lithium in hexagonal close-packed cobalt at 400 K was studied in ML-r2SCAN, where its Gibbs energy of GB segregation equals -0.24 eV.